At the ML-DFT (r2SCAN) level, Al1 Bi2 In2 Pt8 Sc11 [Amm2] shows a resistivity–mean free path product (ρλ) of 26.8 ×10⁻¹⁶ Ω m². According to ML-DFT (r2SCAN), Au4 Rh3 Ta1 [C2/m] has a resistivity–mean free path product (ρλ) of 17.4 ×10⁻¹⁶ Ω m². At the ML-DFT (r2SCAN) level, C1 N3 Ti3 Zn1 [Pm3̄m] shows a resistivity–mean free path product (ρλ) of 13.5 ×10⁻¹⁶ Ω m². According to ML-DFT (r2SCAN), In1 Ni2 Ta1 [P4/mmm] has a resistivity–mean free path product (ρλ) of 10.3 ×10⁻¹⁶ Ω m². According to ML-DFT (r2SCAN), ScMnGe [Pnma] has a resistivity–mean free path product (ρλ) of 29.4 ×10⁻¹⁶ Ω m². At the ML-DFT (r2SCAN) level, N3 Sc4 Ta1 [P6₃/mmc] shows a resistivity–mean free path product (ρλ) of 24.1 ×10⁻¹⁶ Ω m². At the ML-DFT (r2SCAN) level, Ga1 Pt1 V2 [P4/mmm] shows a resistivity–mean free path product (ρλ) of 11.7 ×10⁻¹⁶ Ω m². According to ML-DFT (r2SCAN), Ca1 Ge4 Ni3 Ta8 [P6₃/mmc] has a resistivity–mean free path product (ρλ) of 23.1 ×10⁻¹⁶ Ω m². According to ML-DFT (r2SCAN), Ca4AuSn3 [P4/mmm] has a resistivity–mean free path product (ρλ) of 17.4 ×10⁻¹⁶ Ω m². According to ML-DFT (r2SCAN), La1 O1 P1 Zr1 [P4/nmm] has a resistivity–mean free path product (ρλ) of 21.7 ×10⁻¹⁶ Ω m². At the ML-DFT (r2SCAN) level, B2 Pd2 Sb3 Th3 [I4/mmm] shows a resistivity–mean free path product (ρλ) of 28.2 ×10⁻¹⁶ Ω m². At the ML-DFT (r2SCAN) level, W3 Zr1 [Fm3̄m] shows a resistivity–mean free path product (ρλ) of 7.5 ×10⁻¹⁶ Ω m². At the ML-DFT (r2SCAN) level, Ag1 Ba1 Hf4 Sn4 Zn6 [P2₁/m] shows a resistivity–mean free path product (ρλ) of 31.6 ×10⁻¹⁶ Ω m². At the ML-DFT (r2SCAN) level, Cu2 Ga1 [P6₃/mmc] shows a resistivity–mean free path product (ρλ) of 9.0 ×10⁻¹⁶ Ω m². At the ML-DFT (r2SCAN) level, La2Pd5Pt5 [Pmmm] shows a resistivity–mean free path product (ρλ) of 12.3 ×10⁻¹⁶ Ω m². At the ML-DFT (r2SCAN) level, Pd1 Si1 Sr2 [Amm2] shows a resistivity–mean free path product (ρλ) of 26.2 ×10⁻¹⁶ Ω m². At the ML-r2SCAN+rVV10 level, As5 Ta1 [Cmcm] shows a resistivity–mean free path product (ρλ) of 30.4 ×10⁻¹⁶ Ω m². At the ML-DFT (r2SCAN) level, Au1 Ge1 Zn2 Zr4 [P4/mmm] shows a resistivity–mean free path product (ρλ) of 16.4 ×10⁻¹⁶ Ω m². At the ML-DFT (r2SCAN) level, ZrY2Pt4 [Immm] shows a resistivity–mean free path product (ρλ) of 19.3 ×10⁻¹⁶ Ω m². At the ML-DFT (r2SCAN) level, Sc4GaSnN [Cmcm] shows a resistivity–mean free path product (ρλ) of 145 ×10⁻¹⁶ Ω m². At the ML-DFT (r2SCAN) level, Sn1 Sr1 Ta1 [P4/nmm] shows a resistivity–mean free path product (ρλ) of 32.3 ×10⁻¹⁶ Ω m². At the ML-DFT (r2SCAN) level, Au2 Ge3 La2 Ni2 Sn1 [P4̄3m] shows a resistivity–mean free path product (ρλ) of 15.6 ×10⁻¹⁶ Ω m². According to ML-DFT (r2SCAN), In1 Ir1 O6 Rh1 [P4₂nm] has a resistivity–mean free path product (ρλ) of 119 ×10⁻¹⁶ Ω m². At the ML-DFT (r2SCAN) level, YPd4Ga8 [I4/mmm] shows a resistivity–mean free path product (ρλ) of 17.0 ×10⁻¹⁶ Ω m².